Compound	Space group	System	Theory	Remark	(0/-) charge transition level above the VBM [eV]
La3LiSnSe7 (lanthanum lithium tin selenide)	P63	Mg atom occupying a Sn lattice site (Mg_Sn)	ML-r²SCAN+rVV10 with HSE06 band edges	further charges may be stable	0.36